Estimates for ideal, clean interfaces

| compound | functional | interface separation energy [J/m²] |
|---|---|---|
| Cu(111) [Fm-3m] on a NbGe2(0001) [P6222] substrate | surrogate r²SCAN+rVV10 | 3.25 |